1. monoclinic Sc5HfN6 [C2/m]: ML-DFT-r2SCAN reflectivity for light of wavelength 650 nm 9.5 %
2. monoclinic LiTiAlSn3Ge2O14 [Cm]: ML-r²SCAN, of the electrons alone, at long wavelengths refractive index 2.02
3. trigonal ordered Ba2Al0.5Ga0.5Se [P-3]: ML-DFT-r2SCAN ε″ (interband, 1.25 eV) 11.1
4. orthorhombic NdFe4CoSb2As2 [Pmmn]: ML-DFT-r2SCAN density of states at the Fermi energy 0.447 per eV per atom